These calculated values have been blurred a little, so none is exact

The Se_P–V_P complex with charge +2 in zinc-blende GaP was studied in approximate r2SCAN (remark: The guest and the vacancy have formal charges of one sign, so they may repel, and be kept together only by the definition; The lowest form's or the saddle's largest moves, in the smaller cell and then in HSE06, add up to over 0.8 Å, so HSE06's value is less sure), where its rate-limiting migration barrier (in all three dimensions) equals 2.88 eV. La on interstitial sites in charge state +3 in ZnO (wurtzite) was studied in approximate r2SCAN (remark: In r2SCAN a form with the displaced host atom further from the guest, or the host further rearranged, lies up to 0.5 eV below the lowest compact form), where its long-range migration barrier (in all three dimensions) equals 1.66 eV.